Machine-learning estimates, not calculations

ML-HSE predicts that the complex formed by a substitutional lanthanum impurity at the hafnium site and a substitutional iodine impurity at the oxygen site in monoclinic HfO₂ (remark: shallow levels aren't counted) has a transition level above valence band (+4/+2) of 0.73 eV. ML-estimated HSE gives interstitial Fe next to interstitial O in α-quartz SiO2 (space group P3221) (remark: shallow levels aren't counted) a transition level above valence band (+2/+1) of 0.57 eV. ML-HSE gives Be on Zr's site next to Ca on Zr's site in monoclinic ZrO2 (space group P21/c) (remark: shallow levels aren't counted) a transition level above valence band (+1/0) of 0.72 eV. ML-predicted HSE gives the complex formed by a substitutional indium impurity at the silicon site and a substitutional aluminum impurity at the carbon site in 3C-SiC (remark: shallow levels aren't counted) a transition level above valence band (0/-1) of 1.67 eV. ML-predicted HSE gives the complex formed by a nitrogen interstitial defect and a substitutional tin impurity at the zinc site in wurtzite ZnO (space group P6₃mc) (remark: shallow levels aren't counted) a transition level above valence band (+2/+1) of 0.46 eV.